ML estimates (not calculations)

According to ML-r2SCAN+rVV10, rubidium perchlorate(100) surface (space group I4<sub>1</sub>/amd, No. 141) (from the bulk band edges) has a valence band maximum below the vacuum level of 8.03 eV.